Estimates for ideal, clean interfaces

## Ni<sub>3</sub>Ge(111) deposited on NiSi<sub>2</sub>(111)
surrogate r²SCAN+rVV10 results
work of separation: 3.09 J/m2

## P-6m2 WN(10-10) on Cmcm ScGe(001)
surrogate r²SCAN+rVV10 results
work of separation: 1.65 J/m2

## WC(11-20) deposited on OsAs<sub>2</sub>(010)
surrogate r²SCAN+rVV10 results
remark: this method failed a lab check: work of separation
work of separation: 3.03 J/m2

## V(110) deposited on LaOCl(001)
surrogate r²SCAN+rVV10 results
remark: this method failed a lab check: a work of adhesion's change between two substrates
work of separation: 0.94 J/m2

## BaMoO<sub>4</sub>(101) deposited on CuAlTe<sub>2</sub>(110)
surrogate r²SCAN+rVV10 results
work of separation: 0.29 J/m2

## P63/m Nb3Se4(10-10) on Pnma Pt2Ge3(201)
surrogate r²SCAN+rVV10 results
work of separation: 1.61 J/m2

## NdB<sub>6</sub>(111) deposited on SrCaSi(100)
surrogate r²SCAN+rVV10 results
remark: this method failed a lab check: work of separation
work of separation: 0.98 J/m2

## Ti<sub>5</sub>Al<sub>2</sub>C<sub>3</sub>(0001) deposited on PtCoO<sub>2</sub>(0001)
surrogate r²SCAN+rVV10 results
work of separation: 7.01 J/m2

## I4/mcm CsN3(100) on P-3m1 La2O3(0001)
surrogate r²SCAN+rVV10 results
work of separation: 0.51 J/m2

## P63/mmc Cr2AlC(0001) on Pm-3n Mo3Ge(100)
surrogate r²SCAN+rVV10 results
work of separation: 4.91 J/m2

## NdMg<sub>2</sub>(100) deposited on NiB(010)
surrogate r²SCAN+rVV10 results
work of separation: 2.62 J/m2

## MoB(001) deposited on cubic CuI(100)
surrogate r²SCAN+rVV10 results
remark: this method failed a lab check: work of separation
work of separation: 1.04 J/m2